We used a machine-learned model to estimate what the named method would give for every value below; these are not calculations or measurements. Some random noise has been added.

With the estimated r2SCAN+rVV10 functional, the relaxed separation work for the Ni (111)/ZnTiO₃ (0001) junction incorporating H at a dose of 6.0e14 cm^-2 (remark: this method failed a lab check: a work of adhesion's change between two substrates) works out to 0.83 J/m2.
For Cl_O–P_O in copper(I) oxide (Pn-3m), we find the estimated hybrid DFT (HSE06) E_b (energy released on pairing) for neutral pair from neutral constituents to be 2.31 eV.
Checked the estimated DFT (r2SCAN) dopant segregation energy for an interface between Sb and SiGe (110) containing Se occupying one Si site (remark: an idealized interface) and got about -1.7 eV.
Checked the estimated DFT (r2SCAN) segregation energy (minimum dopant energy over interface sites minus its energy within the semiconductor) for an extra Mo atom between lattice sites at an interface site in the Ca₅Ge₃/Ge (001) stack (remark: an idealized interface) and got about -1.3 eV.
The estimated hybrid DFT (HSE06) number for the E_bind (neutral defects, energy cost of separating the pair) of W at the Ga position next to P at the As position in zincblende gallium arsenide (#216) is about 0.3 eV.
For Mn on W's site next to interstitial Ru in 2H-WS2 (P63/mmc), the binding energy for neutral pair from neutral constituents (positive = bound) expected from estimated hybrid DFT (HSE06) is about 1.04 eV.
In the estimated DFT (r2SCAN) description of an overlayer of Cr (110) on baddeleyite-type HfO₂ (111) with C at 2.1 atoms per nm² at the buried interface (remark: not checked against measurements), the work of separation after relaxation is 1.92 J/m2.
Modelling the B interstitial at the Lu₅Si₃/Si (001) interface (remark: an idealized interface) with estimated DFT (r2SCAN), one finds that the interface segregation energy is -3.44 eV.
The minimum segregation energy (interface minus semiconductor interior, at the most favourable site) for V₂C on Si (001) with Te occupying one Si site at the interface (remark: an idealized interface), according to estimated DFT (r2SCAN), is -2.19 eV.
For a system consisting of interstitial Au at the interface between Ti₀.₈B₀.₂O₁.₆₃N₀.₁₈ and SiGe (001) (remark: an idealized interface; a learned potential made the glass), the estimated DFT (r2SCAN) solute segregation energy (energy with the dopant at its preferred interface site less that with it in the semiconductor) is about -0.9 eV.
Next is B at a site normally held by Si located at the SiGe (001)/Hf₀.₇Al₀.₃O₁.₅₉N₀.₁₈ boundary (remark: an idealized interface; a learned potential made the glass), where estimated DFT (r2SCAN) puts the interfacial dopant segregation energy at -0.6 eV.
For reference, the estimated DFT (r2SCAN) segregation energy (dopant energy at the best interface site minus that inside the semiconductor) for an interstitial Ni atom located at the Si (110)/Er₃Si₅ (AlB2 type with ordered vacancies) boundary (remark: an idealized interface) is -2.1 eV.
Estimated hybrid DFT (HSE06) puts the complex binding energy (neutral pair from neutral constituents, positive if bound) for the (H_Ge–F_i) defect complex in zinc-blende Si0.5Ge0.5 (F-43m, ordered mixed crystal) at about 2.4 eV.
Evaluating the segregation energy (dopant energy at the best interface site minus that inside the semiconductor) for interstitial Pt where RhSb meets Si (001) (remark: an idealized interface) with estimated DFT (r2SCAN) gives -2.36 eV.
Estimated hybrid DFT (HSE06) | the Zr-O pair (Zr(i)–O(i)) in monoclinic ZrO2 (P2_1/c) | binding energy of the complex for neutral pair from neutral constituents (isolated defects minus complex) | about 5.38 eV
The estimated hybrid DFT (HSE06) prediction for the binding energy of the complex for neutral pair from neutral constituents (positive = bound) of Nb on Al's site next to Te on O's site in theta-Al2O3 (C2/m) is about 0.4 eV.
The estimated DFT (r2SCAN) value of the solute segregation energy (energy with the dopant at its preferred interface site less that with it in the semiconductor) for interstitial H at the Pd₅In₃/Si (111) interface (remark: an idealized interface) is -0.62 eV.
